Estimated by a model fitted to DFT

According to surrogate hybrid DFT (HSE06), a defect pair of C in an interstitial position and Mn in an interstitial position in diamond cubic Si has an association energy (Fermi level at the conduction band minimum, positive means attraction) of 2.23 eV.